{"compound": "TiPtMg", "space_group": "P63/mmc", "method": "ML-DFT (r2SCAN)", "ΔE_f with SOC [eV/atom]": -0.8}
{"compound": "K3Ta3O6(BO3)2", "space_group": "#157", "method": "ML-DFT (r2SCAN)", "shear sound velocity [km s⁻¹]": 3.5}
{"compound": "Cr2MnCo", "space_group": "#47", "method": "ML-DFT (r2SCAN)", "stiffness matrix element C13 [GPa]": 65}
{"compound": "Be2Ga2Te2Se3", "space_group": "#44", "system": "T = 300 K", "method": "ML-r2SCAN+rVV10", "50% thermal conductivity accumulation frequency [cm-1]": 51}
{"compound": "K2Fe2O(PO4)2", "space_group": "P-1", "method": "ML-r2SCAN+U", "E(next same-spin CB) − E(lowest CB) [eV]": 0.0}
{"compound": "FeGe2SbMoO11", "space_group": "R3c", "method": "ML-r2SCAN+U and HSE06", "hydrostatic d coefficient magnitude [pC/N]": 0.4}
{"compound": "FeZrVO6", "space_group": "#83", "method": "ML-r2SCAN+U shifted to the HSE06 gap", "direct absorption onset at α = 10 μm⁻¹ [eV]": 3.5}
{"compound": "Hf3Cu10Mo4O22", "space_group": "#1", "method": "ML-hybrid DFT (HSE06)", "estimated E_g^dir [eV]": 1.8}